Estimates, from a fitted model

For each compound: ML-estimated elastic constant C44 [GPa]; ML-estimated temperature of fusion [K]; ML-estimated Debye temperature [K]; ML-estimated volume per atom [Å^3]
K3Cr2AgO8 (P-3m1) is 12.1, 939, 258, 16.20
Fe2.925Ca0.0761Sr0.0049Zn0.069Al1.9Si3O12 is 93, 1728, 710, 9.59
Cs2K3Zn4H13 is 9.9, 608, 242, 17.40
Si2Pd5 is 63, 1455, 311, 14.10
LiI0.05Cl0.95 (Fm-3m) is 23.0, 842, 376, 17.89
Ti2Hg3S7 is 16.7, 1016, 192, 21.8
GaAs0.85P0.15O4 is 29.6, 1167, 342, 13.46
Sb3Ru is 55, 1266, 269, 23.6